Estimates, from a fitted model

For each compound: ML-estimated highest optical phonon frequency [cm⁻¹]; ML-estimated atomic volume [Å³/atom]; ML-estimated bulk modulus B [GPa]
Cs2LiAuF6 = 550 17.41 27.2
AgTe$_{2}$Cl = 200 28.3 28.3
SrGe$_{6}$ (space group P6$_{3}$/mmc) = 230 21.8 58
RbAlV$_{2}$O$_{7}$ = 1000 14.78 52
La$_{2}$PtC$_{2}$ = 1000 19.88 105
TbSeBr = 210 30.4 27.6
La$_{4}$B$_{2}$O$_{9}$ = 1200 14.22 123
Lu2.04Se2.85S0.15 = 250 26.0 61
Na$_{2}$CoCl$_{4}$ (space group P4/mmm) = 320 22.7 22.5
Br12CuSc7 (space group R-3) = 280 26.5 29.2
Na2Co(WO4)2 = 920 12.00 90
Fe(LaS2)2 (space group Pnma) = 360 22.6 72
Cd3PF3 = 420 17.34 68
K$_{2}$LiInCl$_{6}$ (space group R$\bar{3}$m) = 330 25.5 20.7
KAuC2O2 = 1900 18.37 20.3
Rb$_{2}$La$_{1.96}$Lu$_{0.04}$Zr$_{3}$O$_{10}$ = 760 15.45 109
Li$_{7}$Ge$_{1.96}$P$_{0.04}$ (space group Cmmm) = 440 15.94 30.1
Ga$_{1.9}$Cu$_{0.1}$O$_{3}$ (space group C2/m) = 790 10.57 188
KZr$_{3}$Zn$_{2}$HN$_{6}$ = 1200 13.25 117
Cr3O0.5S3.5 = 460 15.60 81
K$_{2}$PtI$_{4}$ = 190 41.5 11.0
RbSr$_{2}$IO$_{6}$ = 730 15.78 81
Li$_{2}$TiBr$_{6}$ = 340 26.2 15.3
Tb$_{2}$Ru$_{2}$O$_{7}$ = 690 11.97 197
RbCsPdN2 = 980 24.7 27.7
Sr$_{2}$HgO$_{3}$ (space group Immm) = 540 16.76 84
HoAgF$_{4}$ = 440 13.86 88
Mn$_{2.1}$Zn$_{0.9}$O$_{4}$ = 680 10.77 183
Zr$_{0.3}$Ti$_{0.7}$O$_{2}$ = 810 10.85 173
Ca$_{2}$Sm$_{2}$Ag$_{2}$As$_{2}$O$_{11}$ = 800 13.73 106
Ba$_{2}$Ca$_{3}$TiOsN$_{6}$ = 830 16.88 87
NiSnP2 = 360 17.18 99